# Surrogate-model predictions for possibly hypothetical materials (not first-principles results)

| Compound | Space group | Case | Theory | off-diagonal contribution to lattice thermal conductivity in percent |
|---|---|---|---|---|
| ScGaSeO6 | P-31c, No. 163 | at 300 K | ML-r2SCAN | 3.9 |
| AcHICl | R3m, No. 160 | at 300 K | ML-r2SCAN+rVV10 | 0.6 |
| BaBeZnS3 | Cmcm, No. 63 | at 300 K | ML-r2SCAN | 7.8 |
| LiTiO(SbO4) | Pnma, No. 62 | at 300 K | ML-r2SCAN | 20.4 |
| Ca2BiF | P21/c, No. 14 | at 300 K | ML-r2SCAN+rVV10 | 11.9 |
| UTiSb2O10 | Fddd, No. 70 | at 300 K | ML-r2SCAN | 10.4 |
| BaLiF6 | P-1, No. 2 | at 300 K | ML-r2SCAN | 17.7 |
| W2O3(TaO4)2 | Pnma | at 300 K | ML-r2SCAN | 20.1 |
| BaGa2TeS3 | Cccm, No. 66 | at 300 K | ML-r2SCAN | 5.0 |
| Ba2Ca2Ti3Mn3O16 | P1, No. 1 | at 300 K | ML-r2SCAN+U | 21.0 |
| KSnPS5 | Pbam, No. 55 | at 300 K | ML-r2SCAN+rVV10 | 36.4 |
| SrSnS3 | C2/c, No. 15 | at 300 K | ML-r2SCAN+rVV10 | 13.9 |
| BaSrZr2N4 | P4mm, No. 99 | at 300 K | ML-r2SCAN | 8.4 |
| Tl2Ti3O7 | P21/m, No. 11 | at 300 K | ML-r2SCAN | 32.1 |
| CdYSbTe | R3m, No. 160 | at 300 K | ML-r2SCAN+rVV10 | 2.8 |
| Na3CrFe2PoBr14 | Pbca | at 300 K | ML-r2SCAN+U | 40.1 |
| K3NaCdCl6 | R-3c | at 300 K | ML-r2SCAN+U+rVV10 | 31.9 |
| CuPdS2 | C2/m, No. 12 | at 300 K | ML-r2SCAN+rVV10 | 1.2 |
| Au2Li2Se3O | C2 | at 300 K | ML-r2SCAN | 5.8 |
| C8H4CuTe4NiS4 | P42/mmc, No. 131 | at 300 K | ML-r2SCAN+rVV10 | 8.9 |
| BaAgSb | P63/mmc | at 300 K | ML-r2SCAN+rVV10 | 2.3 |
| ordered CdTe0.2Se0.8 | I-4m2, No. 119 | at 300 K | ML-r2SCAN+rVV10 | 3.9 |
| Rb2LiGaF6 | Fm-3m, No. 225 | at 300 K | ML-r2SCAN | 15.7 |
| Tl3AlO3 | C2/m, No. 12 | at 300 K | ML-r2SCAN | 24.5 |
| yttrium oxide bromide (YOBr) | P4/nmm, No. 129 | at 300 K | ML-r2SCAN+rVV10 | 1.9 |
| HgBiF7 | P21/m | at 300 K | ML-r2SCAN | 33.0 |
| magnesium orthogermanate (Mg2GeO4) | P4122, No. 91 | at 300 K | ML-r2SCAN | 3.3 |
| Al2MoO6 | P42/mnm | at 300 K | ML-r2SCAN | 6.8 |
| Al2SnO4 | P4122, No. 91 | at 300 K | ML-r2SCAN | 11.0 |
| MgCr3O6 | R3, No. 146 | at 300 K | ML-r2SCAN+U | 1.4 |
| indium(III) hydroxide (In(OH)3) | P1, No. 1 | at 300 K | ML-r2SCAN | 4.1 |
| SnW2O8 | P-4 | at 300 K | ML-r2SCAN | 3.9 |